At the ML-r²SCAN+U level, K₃Zn₂MnF₉ (space group P4/mmm) shows an energy distance to the next-lowest conduction band with the same spin orientation of 1.61 eV.

At the ML-r²SCAN+rVV10 level, C₁₂H₁₀Dy₂NiO₄ (space group C2/c) shows an energy distance to the next-lowest conduction band with the same spin orientation of 0.02 eV.

At the ML-DFT-r2SCAN level, Ce₃CdAlS₇ (space group P6₃) shows an energy distance to the next-lowest conduction band with the same spin orientation of 0.00 eV.

At the ML-r²SCAN+U level, NaPdVO4 (space group Pnma) shows an energy distance to the next-lowest conduction band with the same spin orientation of 0.00 eV.